# Learned estimates of DFT results for known or invented materials (not first-principles results)

Task: estimate the ML-r²SCAN result for the (10-10) surface plane of La₃MnSn₅ (P6₃/mcm, no. 193).
Answer: work function φ 3.21 eV

Q: What does ML-r²SCAN give for Y₂CTe (P6₃/mmc, no. 194)?
A: The unscreened plasma frequency is 1.34 eV.

Task: estimate the ML-r2SCAN with HSE06 band edges result for cobalt arsenide on top of H-terminated diamond(110) (remark: this method failed a lab check).
Answer: electron injection barrier 4.91 eV

Q: What does ML-r²SCAN give for the amorphous SiO₂/HfO₂ interface modified by an oxide layer of 50 at.% V and 50 at.% Pm on a cation basis (remark: a learned potential made the glass; this method failed a lab check; the HfO2 is largely crystalline)?
A: The Vt shift is -0.317 V.

Task: estimate the ML-r2SCAN+U+rVV10 and HSE06 result for MnCl4 (P21/c).
Answer: static dielectric constant κ 6.44

Task: estimate the ML-GGA-PBEsol result for Li₂Zr₇S₉ (Pmma, no. 51).
Answer: resistivity ρ at 300 K 67 μΩ cm

Q: What does ML-HSE06 + SOC give for the In₀.₃₁₂₅Al₀.₆₈₇₅As₀.₆₈₇₅Sb₀.₃₁₂₅/Mg₀.₀₆₂₅Zn₀.₉₃₇₅Se heterojunction grown on GaAs(110) (remark: this method failed a lab check)?
A: The band offset VBM(In₀.₃₁₂₅Al₀.₆₈₇₅As₀.₆₈₇₅Sb₀.₃₁₂₅) − VBM(Zn₀.₉₃₇₅Mg₀.₀₆₂₅Se) is 1.45 eV.

Task: estimate the ML-r²SCAN result for a film of Cu₃Pb on a-HfSiO₄ (remark: a learned potential made the glass; this method failed a lab check).
Answer: effective work function 4.35 eV

Q: What does ML-r2SCAN, quasi-harmonic to first order give for Mg2Y3Zn (R32)?
A: The αV/3 at 300 K (r2SCAN) is 13.2 10⁻⁶/K.

Task: estimate the ML-r2SCAN+rVV10 with HSE06 band edges result for Pm-3m MgPd(100) on Pnma PbCl2(001), fit 4 (remark: this method failed a lab check).
Answer: electron injection barrier 0.85 eV

Q: What does ML-r2SCANh give for Ca₂SiSnO₆ (P4mm, no. 99) (remark: without LO-TO splitting)?
A: The highest phonon wavenumber at q = 0 (without LO–TO splitting) is 903 cm-1.

Q: What does ML-r²SCAN give for Sr21Ca3MgB7O48 (P21/m)?
A: The G-modulus is 41.7 GPa.